Pt4NiLa7 (Cm) | ML-DFT (r2SCAN) | root-mean-square Fermi velocity 2.73 ×10⁵ m/s
Au4Ag3Ga4Ba3 (Pm-3) | ML-DFT (r2SCAN) | root-mean-square Fermi velocity 4.16 ×10⁵ m/s
Re8Ga (I4/mmm) | ML-DFT (r2SCAN) | root-mean-square Fermi velocity 4.48 ×10⁵ m/s
Ga6AgCa5 (Immm) | ML-DFT (r2SCAN) | root-mean-square Fermi velocity 5.83 ×10⁵ m/s
Ag2Ru8Ge (C2/m) | ML-DFT (r2SCAN) | root-mean-square Fermi velocity 3.15 ×10⁵ m/s
La5Mg3Cu4Ge6 (P-3m1) | ML-DFT (r2SCAN) | root-mean-square Fermi velocity 3.73 ×10⁵ m/s
Nb4Ni4YSc (P4/mmm) | ML-DFT (r2SCAN) | root-mean-square Fermi velocity 3.06 ×10⁵ m/s
La12Ni5Bi (Immm) | ML-DFT (r2SCAN) | root-mean-square Fermi velocity 2.09 ×10⁵ m/s
Ti5Mn2Bi6W3 (P63/mmc) | ML-DFT (r2SCAN) | root-mean-square Fermi velocity 2.46 ×10⁵ m/s
Li2Ga (Cmcm) | ML-DFT (r2SCAN) | root-mean-square Fermi velocity 9.1 ×10⁵ m/s
GaRu2Mg3Ca2 (Cm) | ML-DFT (r2SCAN) | root-mean-square Fermi velocity 4.08 ×10⁵ m/s
PrTa2MgZn4 (R-3m) | ML-DFT (r2SCAN) | root-mean-square Fermi velocity 3.60 ×10⁵ m/s
Y4PtSe3 (I4/mmm) | ML-DFT (r2SCAN) | root-mean-square Fermi velocity 3.74 ×10⁵ m/s
In2RuLa8N (P-1) | ML-DFT (r2SCAN) | root-mean-square Fermi velocity 2.11 ×10⁵ m/s
PtGa8ZnZr2 (P2_1/m) | ML-DFT (r2SCAN) | root-mean-square Fermi velocity 6.00 ×10⁵ m/s
Ir5Sr2Si4 (Fmmm) | ML-DFT (r2SCAN) | root-mean-square Fermi velocity 5.30 ×10⁵ m/s
BiAg2Eu5 (I4/mcm) | ML-DFT (r2SCAN) | root-mean-square Fermi velocity 2.16 ×10⁵ m/s
AlGaCu (P4_2/mmc) | ML-DFT (r2SCAN) | root-mean-square Fermi velocity 12.1 ×10⁵ m/s
V2Nb2Ta3N8 (P-6m2) | ML-DFT (r2SCAN) | root-mean-square Fermi velocity 2.92 ×10⁵ m/s
BiPdAs (P2_13) | ML-DFT (r2SCAN) | root-mean-square Fermi velocity 5.02 ×10⁵ m/s
Mg8Sb2Ag (C2/m) | ML-DFT (r2SCAN) | root-mean-square Fermi velocity 7.02 ×10⁵ m/s
MnP4 (C2/m) | ML-DFT (r2SCAN) | root-mean-square Fermi velocity 3.00 ×10⁵ m/s
Al3AgNi4 (Immm) | ML-DFT (r2SCAN) | root-mean-square Fermi velocity 5.53 ×10⁵ m/s
ZnCuLa2 (Fm-3m) | ML-DFT (r2SCAN) | root-mean-square Fermi velocity 4.82 ×10⁵ m/s
PdCaAsO6 (P312) | ML-DFT (r2SCAN) | root-mean-square Fermi velocity 1.02 ×10⁵ m/s
NiPdZr6 (I4/mmm) | ML-DFT (r2SCAN) | root-mean-square Fermi velocity 3.36 ×10⁵ m/s
ordered Hg0.75Zn0.25Se (I-42m) | ML-DFT (r2SCAN) | root-mean-square Fermi velocity 4.37 ×10⁵ m/s
Sr6AsTe4 (Cmcm) | ML-r2SCAN+rVV10 | root-mean-square Fermi velocity 2.44 ×10⁵ m/s
Lu5B6C4N10 (P-31m) | ML-DFT (r2SCAN) | root-mean-square Fermi velocity 4.77 ×10⁵ m/s
MgIrCaSi2 (Pmm2) | ML-DFT (r2SCAN) | root-mean-square Fermi velocity 5.09 ×10⁵ m/s
GaV (P2_1/m) | ML-DFT (r2SCAN) | root-mean-square Fermi velocity 2.28 ×10⁵ m/s
Ga8ZnNi9 (P-31m) | ML-DFT (r2SCAN) | root-mean-square Fermi velocity 6.67 ×10⁵ m/s